| Formula | Space group | Case | Functional | Result |
|---|---|---|---|---|
| Zn | Fm-3m | dilute Sr solute | ML-r2SCAN | heat of solution from its element 1.08 eV |
| HfGe/3C-SiC(110) metal-semiconductor junction | - | - | ML-r2SCAN | interface energy 2.12 J/m² |
| K8PbTe6 | I-42m | - | ML-r²SCAN+rVV10 | energy of formation -1.00 eV/atom |
| cubic Y$_{2}$O$_{3}$(110)/InSe(0001) [P6$_{3}$/mmc] interface | - | - | ML-r²SCAN+rVV10 with HSE06 band edges | valence offset (film less substrate) -0.45 eV |